A fitted model's guesses for materials that may not exist.

With ML-r2SCAN+rVV10, we obtain for amorphous Si0.75Al0.25O0.997N0.585 (remark: a learned potential made the glass) a density of 2.8 g/cm^3. With an ML model of the study of adsorption in HSE06+D4 (starting from r2SCAN's structures), we obtain for a (011)-oriented orthorhombic La5Ge2Sb2 surface (Cmce) a ΔE_ads of Cl (HSE06-D4) of -3.2 eV. Calculations on tetragonal MoO2(100) on LiI(110) with ML-r2SCAN+rVV10 (remark: this method failed a lab check) yield a work of separation per unit area of 0.5 J m⁻². With an ML model of a dielectric-dependent hybrid + spin-orbit coupling, we obtain for the Sr0.5Ca0.5Zr0.75Sn0.25O3–La0.5Bi0.5LuO3 heterointerface (substrate: Sr0.5Ca0.5TiO3(001)) (remark: this method failed a lab check) a VBM of Sr0.5Ca0.5Zr0.75Sn0.25O3 relative to La0.5Bi0.5LuO3 of -1.6 eV. With an ML model of a dielectric-dependent hybrid + spin-orbit coupling, we obtain for the PbTi0.25Ge0.75O3–NaSbO3 heterointerface (substrate: La0.5Bi0.5AlO3(001)) (remark: this method failed a lab check) a VBM of PbTi0.25Ge0.75O3 relative to NaSbO3 of 2.0 eV. With ML-HSE06 + spin-orbit coupling, we obtain for the GaAs–In0.4375Ga0.5625As0.9375P0.0625 heterointerface (substrate: GaP0.6875Sb0.3125(001)) (remark: this method failed a lab check) a VBM of GaAs relative to In0.4375Ga0.5625As0.9375P0.0625 of -0.1 eV. With ML-DFT-HSE06, we obtain for rhombohedral Y3Hf4O12Br (R3) a ΔHf of -3.6 eV atom⁻¹. Calculations on a (001)-oriented monoclinic Sm2Fe2C3 surface (C2/m) with an ML model of the study of adsorption in HSE06 (starting from r2SCAN's structures) yield a HSE06-calculated oxygen adsorption energy ΔE_O of -1.7 eV. Calculations on Ta2Ni(211) on cubic C(110), lattice match 2 with ML-r2SCAN+rVV10 (remark: this method failed a lab check) yield a work of separation per unit area of 5.6 J m⁻². Calculations on Sr on Ga's site in Sr3Ga2P4 (C2/c) (in the growth that favours it most) with ML-r2SCAN with HSE06 band edges (remark: further charges may be stable) yield a defect formation energy at mid-gap of 1.8 eV. Calculations on crystalline CdNb deposited on a-ZrO2 with ML-DFT-r2SCAN (remark: a learned potential made the glass; this method failed a lab check) yield an effective work function (EWF) of 3.7 eV. With ML-DFT-r2SCAN, we obtain for tetragonal La5Hf30Mg2Sc3 (I4/mmm) a G of 40 GPa. Calculations on La5TaAs6 (C2/m) with ML-DFT-r2SCAN yield a Drude plasma energy ħΩ_p of 2.6 eV. With ML-r2SCAN with HSE06's shift, we obtain for amorphous Ge24Si11Te65 (remark: a learned potential made the glass; this method failed a lab check) a predicted optical band gap (Tauc) of 0.6 eV. With ML-r2SCAN with HSE06 band edges, we obtain for a vacant boron site (Vac_B) in orthorhombic Al4Si5B35 (Cmce) (remark: further charges may be stable) a (-/0) acceptor level above the valence band of 0.9 eV. Calculations on a vacant indium site (Vac_In) in tetragonal K2InCl4F (P4/mmm) with ML-r2SCAN+rVV10 with HSE06 band edges (remark: further charges may be stable) yield a (-/0) acceptor level above the valence band of 2.0 eV. Calculations on the InGaO3(0001)/AlInP2(112) [zincblende (110)] heterointerface with ML-r2SCAN+rVV10 with HSE06 band edges yield a VBM of InGaO3 relative to AlInP2 of -2.8 eV. With ML-r2SCAN+rVV10, we obtain for Hf(0001) on CaSO4(001) (remark: this method failed a lab check) a work of separation per unit area of 0.9 J m⁻². Calculations on rhombohedral Ba3Pt8Cu (R3m) with ML-DFT-r2SCAN yield a G of 46 GPa. With an ML model of a learned potential, we obtain for amorphous Ga13Ge46Te15Se26 a density of 4.9 g/cm^3. With ML-DFT-r2SCAN, we obtain for orthorhombic MnRu2 (Cmcm) a ΔHf of 0.0 eV atom⁻¹. With ML-DFT-HSE06, we obtain for amorphous Ta0.48Si0.25Y0.15Ti0.12O1.293N0.581 (remark: a learned potential made the glass) a predicted E_gap (incl. tail states) of 3.3 eV. With ML-DFT-r2SCAN, we obtain for monoclinic W2NiN (C2/m) a predicted bandgap energy of 0.0 eV. With ML-DFT-HSE06, we obtain for K6Rb2HfHg3Te6 (P21/c) a predicted bandgap energy of 2.0 eV. With ML-r2SCAN+rVV10, we obtain for a (0001)-oriented trigonal NiPtBi surface (P-3m1) an electron work function of 4.0 eV. With ML-DFT-r2SCAN, we obtain for La2NiIn (Cmcm) a Drude plasma energy ħΩ_p of 2.9 eV. Calculations on tetragonal NiPt3Ir12 (P4/mmm) with ML-DFT-r2SCAN yield a predicted bandgap energy of 0.0 eV. With ML-r2SCAN+U, we obtain for the (001) surface of RbCr2O4 (P21/m) an electron work function of 1.5 eV. Calculations on tetragonal NiTh4S3 (I4/mmm) with ML-r2SCAN+rVV10 yield a predicted bandgap energy of 0.0 eV. With ML-DFT-r2SCAN, we obtain for orthorhombic Ca7Co3SbAu3 (Cmcm) a predicted bandgap energy of 0.0 eV. Calculations on C13H8Cl2O (C2/c) with ML-r2SCAN+rVV10 yield a mh of 7 m0. Calculations on the (010) surface of BeSnP2 (Pna21) with ML-DFT-r2SCAN yield a surface energy of 0.9 J m⁻².